CaGe2P2 in R-3m, No. 166
functional: ML-r²SCAN+rVV10
phonon free energy at 100 K: 32.7 meV/atom

CdCa3O4 in Pm-3m
functional: ML-r2SCAN
phonon free energy at 100 K: 49.5 meV/atom

La3Si2O8Br in C2/c, No. 15
functional: ML-r2SCAN
phonon free energy at 100 K: 68.4 meV/atom

MgCdFe4Se8 in I222, No. 23
functional: ML-r²SCAN+U
phonon free energy at 100 K: 23.7 meV/atom

CsPdC2 in P42/mmc
functional: ML-r2SCAN
phonon free energy at 100 K: 61.1 meV/atom

C24H20BRb in I-42m
functional: ML-r²SCAN+rVV10
phonon free energy at 100 K: 207.0 meV/atom

cobalt dioxide (CoO2) in C2/m, No. 12
functional: ML-r²SCAN+U
phonon free energy at 100 K: 84.1 meV/atom

cesium borohydride (CsBH4) in P42/nmc, No. 137
functional: ML-r2SCAN
phonon free energy at 100 K: 173.6 meV/atom